Calculated results with some random noise added

rutile SnO2 [P42/mnm], Sn vacancy beside Nb in place of one Sn atom / approximate HSE06 (remark: Nb_Sn–v_Sn(+1) can rearrange into a lower defect; the host may rearrange around Nb_Sn–v_Sn(+1); Nb_Sn–v_Sn can rearrange into a lower defect; v_Sn(0) can rearrange into a lower defect; the host may rearrange around v_Sn(0); v_Sn can rearrange into a lower defect) / defect-pair binding energy for Nb_Sn(+1) + v_Sn(0) → Nb_Sn–v_Sn(+1) 1.77 eV
monoclinic HfO2 [P21/c], W-on-Hf substitution and La substituting for Hf on neighbouring sites / approximate HSE06 / fixed-charge binding energy (q = +1) 0.88 eV
2H-WSe2 [P63/mmc], O on Se's site next to O on Se's site / approximate HSE06 / binding energy in the neutral charge state 0.55 eV
h-BN [P63/mmc], O on the N sublattice directly beside C occupying one B site / approximate HSE06 / binding energy (attraction positive) for C_B(0) + O_N(+1) → C_B–O_N(+1) -0.74 eV
diamond-cubic Ge [Fd-3m], Bi on Ge's site next to a vacancy of Ge / approximate HSE06 / binding energy with the Fermi level at the valence band's top 1.32 eV
wurtzite ZnO [P63mc], indium on the zinc site paired with a missing oxygen atom / approximate HSE06 / neutral-state association energy 0.85 eV
bixbyite In2O3 [Ia-3], interstitial O atom adjacent to one O atom in an interstitial position / approximate HSE06 / binding energy (positive if they attract) (O_i(-2) + O_i(0) → O_i–O_i(-2)) 0.86 eV
Cu2O [Pn-3m], Cl_O-Cl_O pair / approximate HSE06 / binding energy (positive if they attract) (Cl_O(+1) + Cl_O(+1) → Cl_O–Cl_O(+2)) -0.07 eV
monoclinic ZrO2 [P21/c], nearest-neighbor pair of a missing oxygen atom and nitrogen at an oxygen site / approximate HSE06 / binding energy of the pair in charge state -1 -0.24 eV
zircon-type ZrSiO4, Y_Zr substitutional defect paired with a single Al atom replacing Si at nearest-neighbour distance / approximate HSE06 / Fermi-level-dependent binding energy at mid-gap -0.36 eV
wurtzite GaN [P63mc], nearest-neighbour configuration of one Sc atom in place of a host Ga atom and the N monovacancy / approximate HSE06 / energy gain upon Sc_Ga(0) + v_N(-1) → Sc_Ga–v_N(-1) 0.42 eV
quartz (SiO2) [P3221], P_Si-V_O complex / approximate HSE06 / binding energy evaluated at mid-gap 0.56 eV
zinc-blende BAs, 1NN complex of a vacancy on the As sublattice with the H interstitial / approximate HSE06 (remark: v_As–H_i(0) can rearrange into a lower defect; v_As–H_i can rearrange into a lower defect; v_As(0) can rearrange into a lower defect) / binding energy in the neutral charge state 4.15 eV
litharge-type SnO, complex of potassium on the tin site and a K_Sn substitution / approximate HSE06 / complex binding energy for total charge -2 -0.47 eV
4H-SiC, vacant C site as a nearest neighbour of Cl occupying one C site / approximate HSE06 (remark: Cl_C–v_C(+4) may not be converged) / energy released by the reaction Cl_C(+3) + v_C(+1) → Cl_C–v_C(+4) -0.67 eV
crystalline InGaZnO4, with Ga and Zn ordered in rows, first-neighbour pair formed by substitutional N on the O site and the Li-on-Zn substitution / approximate HSE06 (remark: N_O(+4) may not be converged) / energy gain upon Li_Zn(-1) + N_O(+4) → Li_Zn–N_O(+3) 0.6 eV